tetragonal cadmium indium telluride (space group I-4), tellurium vacancy (VTe), in the growth that favours it most
functional: ML-r2SCAN+rVV10 with HSE06 band edges
remark: further charges may be stable
formation energy (charge +1, Fermi level at VBM): 1.54 eV

tetragonal MgSc2SrSi (space group P4/mmm)
functional: ML-r2SCAN meta-GGA
reflectance at the dip: 42.4 %